- SrHfN2(001) (P4/nmm), from the bulk band edges: ML-r²SCAN ionization potential 2.6 eV
- Mg2SnS4(001) (Cmmm), from the bulk band edges: ML-HSE ionization potential 6.5 eV
- InGaTe3(010) (Cm), from the bulk band edges: ML-r2SCAN+rVV10 ionization potential 4.9 eV
- Na3Li2Ag5Mo5O20 (P1), (010) surface, from the bulk band edges: ML-HSE ionization potential 6.8 eV
- Ca3GaC3N7 (P-3m1), (10-14) surface, from the bulk band edges: ML-HSE ionization potential 5.1 eV
- TeSO4(010) (Cc), from the bulk band edges: ML-r²SCAN ionization potential 7.6 eV
- Bi2O2ICl(111) (P4mm), from the bulk band edges: ML-r²SCAN ionization potential 6.3 eV
- Li7BiSe9S2(110) (I-42d), from the bulk band edges: ML-r2SCAN+rVV10 ionization potential 5.7 eV